Approximate values from a learned model.

Within ML-r2SCAN+rVV10 with HSE06 band edges, Nb2O5(100) on top of BAs(110) is found to have a valence band offset (Nb2O5 relative to BAs) of -3.46 eV.
Within ML-r2SCAN+rVV10 with HSE06 band edges, R-3m CuAlO2(01-12) on P-4m2 Ga2AsP(112) [zincblende (110)] is found to have a valence band offset (CuAlO2 relative to Ga2AsP) of -0.99 eV.
Within ML-r2SCAN+rVV10 with HSE06 band edges, AlP(110) on top of Ge(100) is found to have a valence band offset (AlP relative to Ge) of -1.67 eV.
Within ML-r2SCAN+rVV10 with HSE06 band edges, Sn2S3(001) on top of rhombohedral Ga2O3(0001), lattice match 2 is found to have a valence band offset (Sn2S3 relative to Ga2O3) of 2.15 eV.
Within ML-r2SCAN+rVV10 with HSE06 band edges, Fm-3m NaCl(100) on F-43m AlP(110) is found to have a valence band offset (NaCl relative to AlP) of -3.02 eV.
ZnGeAs2(101) on top of SnO2(100) was studied in ML-r2SCAN+rVV10 with HSE06 band edges, where its valence band offset (ZnGeAs2 relative to SnO2) equals 3.17 eV.
Within ML-r2SCAN+rVV10 with HSE06 band edges, tetragonal PbTiO3(100) on top of V2O5(001) is found to have a valence band offset (PbTiO3 relative to V2O5) of 2.33 eV.
Ba2PCl(0001) on top of tetragonal ZrO2(100) was studied in ML-r2SCAN+rVV10 with HSE06 band edges, where its valence band offset (Ba2PCl relative to ZrO2) equals 3.40 eV.
Within ML-r2SCAN+rVV10 with HSE06 band edges, P-3m1 CaO2H2(0001) on I4/mmm Ca4P2O(001), fit 2 is found to have a valence band offset (CaO2H2 relative to Ca4P2O) of -3.89 eV.
Within ML-r2SCAN+rVV10 with HSE06 band edges, MgNb2O6(100) on top of RbLuO2(0001) is found to have a valence band offset (MgNb2O6 relative to RbLuO2) of -1.89 eV.
Within ML-r2SCAN+rVV10 with HSE06 band edges, F-43m AlAs(110) on I41/a ZrGeO4(001) is found to have a valence band offset (AlAs relative to ZrGeO4) of 3.70 eV.
BaF2(110) on top of NaYS2(0001) was studied in ML-r2SCAN+rVV10 with HSE06 band edges, where its valence band offset (BaF2 relative to NaYS2) equals -3.83 eV.
Within ML-r2SCAN+rVV10 with HSE06 band edges, YPtSb(110) on top of SiC(100) (F-43m) is found to have a valence band offset (YPtSb relative to SiC) of 1.93 eV.
AgInSe2(101) on top of SnO2(100) was studied in ML-r2SCAN+rVV10 with HSE06 band edges, where its valence band offset (AgInSe2 relative to SnO2) equals 2.80 eV.
SrTiO3(100) on top of tetragonal MoO3(001) was studied in ML-r2SCAN+rVV10 with HSE06 band edges, where its valence band offset (SrTiO3 relative to MoO3) equals 1.17 eV.
P-43m Cu3TaSe4(110) on R-3 CrCl3(0001) was studied in ML-r2SCAN+rVV10 with HSE06 band edges, where its valence band offset (Cu3TaSe4 relative to CrCl3) equals 2.89 eV.
F-43m ZrCoBi(110) on I4/mcm TlSe(100) was studied in ML-r2SCAN+rVV10 with HSE06 band edges, where its valence band offset (ZrCoBi relative to TlSe) equals -0.13 eV.
Within ML-r2SCAN+rVV10 with HSE06 band edges, NaF(100) on top of CdSnAs2(101) is found to have a valence band offset (NaF relative to CdSnAs2) of -4.42 eV.
Within ML-r2SCAN+rVV10 with HSE06 band edges, F-43m InP(110) on Imma SiB3(110) is found to have a valence band offset (InP relative to SiB3) of 0.21 eV.
Within ML-r2SCAN+rVV10 with HSE06 band edges, cubic ZnS(110) on top of MoSe2(0001) is found to have a valence band offset (ZnS relative to MoSe2) of -1.38 eV.
Within ML-r2SCAN+rVV10 with HSE06 band edges, cubic ZnS(100) on top of cubic GaN(110) is found to have a valence band offset (ZnS relative to GaN) of -0.05 eV.
GaSb(110) on top of SnO2(100) was studied in ML-r2SCAN+rVV10 with HSE06 band edges, where its valence band offset (GaSb relative to SnO2) equals 3.38 eV.
Within ML-r2SCAN+rVV10 with HSE06 band edges, trigonal Si3N4(10-10) on top of Mg3BN3(10-10) is found to have a valence band offset (Si3N4 relative to Mg3BN3) of -0.77 eV.
Within ML-r2SCAN+rVV10 with HSE06 band edges, PtS(110) on top of hexagonal ZnS(10-10) [4H polytype] is found to have a valence band offset (PtS relative to ZnS) of 0.92 eV.